Estimated by a model fitted to DFT

According to ML-predicted r²SCAN+rVV10, a monoclinic TiS3(10-1)/cubic CeO2(111) junction has a work of separation (WoS) of 0.62 J/m2. At the ML-predicted r²SCAN+rVV10 level, a cubic CoAl2O4(110)/orthorhombic HfGeTe4(010) junction shows a work of separation (WoS) of 0.6 J/m2. According to ML-predicted r²SCAN+rVV10, a cubic TiRu(110)/orthorhombic FeAl3Si2(110) junction has a work of separation (WoS) of 3.77 J/m2. At the ML-predicted r²SCAN+rVV10 level, Pm-3m AuZn(100) on P-3m1 Ta2C(01-11) shows a work of separation (WoS) of 3.09 J/m2. At the ML-predicted r²SCAN+rVV10 level, a tetragonal TaO2(100)/bcc Cs(111) junction shows a work of separation (WoS) of 0.85 J/m2. According to ML-predicted r²SCAN+rVV10, P63/mmc BaNiO3(11-20) on Fm-3m TbN(100) has a work of separation (WoS) of 2.23 J/m2. At the ML-predicted r²SCAN+rVV10 level, a fcc Pt(110)/rhombohedral Bi(0001) junction shows a work of separation (WoS) of 2.48 J/m2. According to ML-predicted r²SCAN+rVV10, the Pb(001)/rhombohedral trifluoride-structured AlF3(01−12) interface (remark: this method failed a lab check: a work of adhesion's change between two substrates) has an interfacial cleavage energy of 0.25 J/m2. According to ML-predicted r²SCAN+rVV10, an orthorhombic CuTe(001)/L21 Co2FeAl(100) junction has a work of separation (WoS) of 2.02 J/m2. According to ML-predicted r²SCAN+rVV10, Fm-3m Al(111) on R-3c AlF3(11-20) (remark: this method failed a lab check: work of separation) has a work of separation (WoS) of 0.27 J/m2. According to ML-predicted r²SCAN+rVV10, Fm-3m Au(111) on Cmcm YGe(001) has a work of separation (WoS) of 2.16 J/m2. At the ML-predicted r²SCAN+rVV10 level, a fcc Pb(111)/orthorhombic HfSi2(010) junction shows a work of separation (WoS) of 1.99 J/m2. At the ML-predicted r²SCAN+rVV10 level, a cubic SrPd2(111)/cubic ScPt3(100) junction shows a work of separation (WoS) of 2.7 J/m2. According to ML-predicted r²SCAN+rVV10, an AlB2-type ThNi2(10-10)/cubic Mo3Ga(110) junction has a work of separation (WoS) of 5.38 J/m2. According to ML-predicted r²SCAN+rVV10, P-3m1 ZrTe2(0001) on I4/mmm In(101) has a work of separation (WoS) of 0.5 J/m2. According to ML-predicted r²SCAN+rVV10, a monoclinic Pt3Si(10-1)/monoclinic Gd3BiO3(100) junction (remark: this method failed a lab check: work of separation) has a work of separation (WoS) of 2.17 J/m2.